Learned estimates of DFT results for known or invented materials (not calculations):

ML-r2SCAN+rVV10 with HSE06 band edges gives Fm-3m SnTe(110) on Fd-3m C(100) a valence offset (film less substrate) of 1.25 eV.

ML-r2SCAN+U predicts that Tl$_2$V$_3$O$_5$ (space group P4$_1$) has an estimated band gap of 0.35 eV.

ML-r²SCAN predicts that BaCd3S4 (space group P2/c) has a mean electron mass of 0.255 m_e.

ML-DD-r2SCANH with spin-orbit coupling predicts that Lu$_2$Mg$_2$O$_5$ (space group Cmcm) has an estimated band gap of 6.69 eV.

ML-r²SCAN predicts that dysprosium aluminate (space group P6$_3$/mmc) has a mean electron mass of 0.51 m_e.

ML-r²SCAN predicts that MoPd4Au3 (space group I4/mmm) has a plasma frequency of 3.72 eV.

ML-r2SCAN+rVV10 with HSE06 band edges predicts that chalcopyrite CuInTe$_2$(110) with a tetragonal Mo$_5$Ge$_3$(110) overlayer (remark: this method failed a lab check) has an electron barrier of 0.24 eV.

ML-r²SCAN predicts that HfMoTc (space group Cmcm) has an estimated band gap of 0.00 eV.

ML-HSE gives Ca3Zn(SeO3)4 (space group I41/a) an electronic permittivity of 2.97.

ML-r2SCAN+rVV10 predicts that Li$_2$SiO$_3$(100) (lithium metasilicate type) covered by Au(111) (remark: this method failed a lab check) has a work of separation of 0.47 J/m².

ML-HSE gives CsHo(SeO$_4$)$_2$ (space group P-3) (remark: 4f levels left out) an estimated band gap of 6.26 eV.

ML-r²SCAN predicts that K3Y2Sc3BeO10 (space group C2) has a shear modulus of 58 GPa.

ML-HSE predicts that the point defect $\mathrm{Pt_{i}}$ in Ag$_2$Pt(IO$_3$)$_6$ (space group P3) (remark: further charges may be stable) has a transition level above valence band (+1/0) of 2.23 eV.

an ML model of a dielectric-dependent hybrid + SOC gives AgNbO3/AgTa0.5Nb0.5O3 on LaAl0.75Sc0.25O3(001) (remark: this method failed a lab check) a hole barrier from the first layer into the second of 0.15 eV.

ML-r²SCAN predicts that Sr$_3$InGa (space group C2/m) has an energy of formation of -0.40 eV/atom.

ML-HSE predicts that ordered Ga$_{1.75}$Al$_{0.25}$Se$_5$ (space group Cm) has an electronic permittivity of 7.77.